Task: estimate the ML-r2SCAN+rVV10 with HSE06 band edges result for I4/mmm VNi3(101) on P42/nmc HfO2(100) (remark: this method failed a lab check).
Answer: electron barrier height 1.84 eV

Q: What does ML-r2SCAN+rVV10 with HSE06 band edges give for the fcc Au(111)/cubic GeTe(100) interface (remark: this method failed a lab check)?
A: The electron barrier height is 0.40 eV.